Values estimated by a neural network for known or invented materials (not simulated directly)

[ML-r2SCAN] Y2GaSn (#11): modulus of elasticity in shear = 48.9 GPa
[ML-r²SCAN+rVV10] YAlSe3 (#40): estimated band gap = 2.24 eV
[ML-r²SCAN+rVV10 with HSE06 band edges] AuAl2(111) contact to 1L-GaTe (remark: this method failed a lab check): n-type SBH = 0.56 eV
[ML-r2SCAN] non-crystalline Fe0.79As0.21 (remark: a learned potential made the glass): zero-frequency dielectric constant = 14.1
[ML-r2SCAN] amorphous SiO2/HfO2 with an oxide layer of 50% Ba and 50% W (remark: a learned potential made the glass; this method failed a lab check; the HfO2 is largely crystalline): ΔV_th = -0.815 V
[ML-r2SCAN] MgSnTeO6 (P42nm): high-frequency dielectric constant ε_∞ = 3.84
[ML-r²SCAN, from the Fermi surface] Hf5MgAl4 (P4/mmm): mean free-carrier plasma frequency ω_pl = 4.21 eV
[ML-r2SCAN] ZnNi3Sb2As2 (#69): modulus of elasticity in shear = 36.2 GPa
[ML-r2SCAN] La2Ni5Ga3 (#72), neutral vacant La site (Va(La)), La-rich: ΔE_f = 3.84 eV
[ML-r²SCAN+rVV10 with HSE06 band edges] Nb(110) contact to 1L-HfS2 (remark: this method failed a lab check): n-type SBH = 0.44 eV
[ML-r²SCAN+rVV10] SiAlOxNy glass (Si:Al = 52:48, O:N = 62:38) (remark: a learned potential made the glass): Young's modulus (Y) = 164 GPa
[ML-r2SCAN] (100)-oriented Nb4SiSb2 surface (#140): γ_surf = 1.49 J/m2